# Surrogate-model predictions

ML-r2SCAN+rVV10 predicts that CaLa₂Rb₃Te₁₈Ti₉ [Cm, No. 8] has a ρ of 5.40 g/cm^3.

ML-r2SCAN meta-GGA gives AlAu₉Pt₂ [P4/mmm, No. 123] a ρ of 17.9 g/cm^3.

ML-r2SCAN meta-GGA predicts that Ge₂Ti₂W [P4/mbm, No. 127] has a ρ of 9.1 g/cm^3.

ML-HSE06 hybrid DFT predicts that Ag₃GaGeHgTe₈Zn₂ [P4̄, No. 81] has a ρ of 6.06 g/cm^3.